Surrogate-model predictions

| crystal | method | remark | work of separation (WoS) [J m⁻²] |
|---|---|---|---|
| Fe(110) on B-ended MoB2(0001) (rhombohedral MoB2 structure) | surrogate r2SCAN+rVV10 | this method has passed no lab check, and failed one on pairs that react | 4.75 |